Estimates from a network trained on simulations for known or invented materials (not simulated directly):

[ML-DFT (r2SCAN)] Y2SiO4Se (space group Pbcm) (remark: without LO-TO splitting): top zone-centre optical mode = 986 cm^-1